Predictions of a model fitted to DFT for real and hypothetical materials (not first-principles results)

ML-r2SCAN+rVV10 run on Fm-3m La(100) deposited on P2_1/m ZrSe3(001) (remark: this method failed a lab check) finished: work of interfacial separation = 2.77 J/m^2
ML-r2SCAN+rVV10 run on I4/mmm MoSi2(001) on R-3 Zn2SiO4(21-31) (remark: this method failed a lab check) finished: work of interfacial separation = 1.92 J/m^2
ML-r2SCAN+rVV10 run on Pm-3n Nb3Sn(100) on Cmc21 SrBi2Ta2O9(110) (remark: this method failed a lab check) finished: work of interfacial separation = 2.79 J/m^2
ML-r2SCAN+rVV10 run on P6_3/mmc TaS2(0001) deposited on Fdd2 Y3Ge5(010), coincidence cell 3 (remark: this method failed a lab check) finished: work of interfacial separation = 1.49 J/m^2
ML-r2SCAN+rVV10 run on P4/mmm NbIr(101) deposited on P6_3mc MgTe(11-20) (remark: this method failed a lab check) finished: work of interfacial separation = 1.56 J/m^2
ML-r2SCAN+rVV10 run on P21/m Ta2Se3(10-1) on Fd-3m Si(100) (remark: this method failed a lab check) finished: work of interfacial separation = 0.80 J/m^2
ML-r2SCAN+rVV10 run on Pnma GeSe(100) on R-3m AgInO2(01-12) (remark: this method failed a lab check) finished: work of interfacial separation = 0.66 J/m^2
ML-r2SCAN+rVV10 run on I4/mcm Ta2B(101) on P-3m1 MgBe2N2(0001) (remark: this method failed a lab check) finished: work of interfacial separation = 1.78 J/m^2